Machine-learning estimates, not calculations

We ran ML-r²SCAN+rVV10 on the FeNi₃(111)/CsBr(100) interface (remark: this method failed a lab check: work of separation) and found that its work of separation (WoS) is 0.57 J m⁻².